Estimated by a model fitted to DFT

{"formula": "alpha-quartz silicon dioxide", "sg": "P3₂21, #154", "case": "Ge at the Si position neighboring Sr at the Si position (GeSi–SrSi)", "xc": "ML-HSE06", "E_bind (Ge_{Si}⁰ + Sr_{Si}²⁻ → (Ge_{Si}–Sr_{Si})²⁻, energy cost of separating the pair) [eV]": 0.05}
{"formula": "4H-silicon carbide", "case": "F in an interstitial position neighboring Li in an interstitial position (Fᵢ–Liᵢ)", "xc": "estimated HSE06", "E_bind (Fᵢ⁻ + Liᵢ⁺ → (Fᵢ–Liᵢ)⁰, energy cost of separating the pair) [eV]": 1.09}
{"formula": "wurtzite aluminum nitride", "case": "B at the Al position neighboring Re at the Al position (BAl–ReAl)", "xc": "ML-HSE06", "E_bind (B_{Al}⁰ + Re_{Al}⁻ + e⁻ → (B_{Al}–Re_{Al})²⁻, energy cost of separating the pair) [eV]": 0.46}
{"formula": "monoclinic HfZrO₄ (HZO)", "sg": "Pc, #7", "case": "Cu at the Hf position neighboring La at the Zr position (CuHf–LaZr), ordered arrangement of the alloy atoms", "xc": "ML-predicted HSE06", "E_bind (Cu_{Hf}⁻ + La_{Zr}⁻ → (Cu_{Hf}–La_{Zr})²⁻, energy cost of separating the pair) [eV]": 0.61}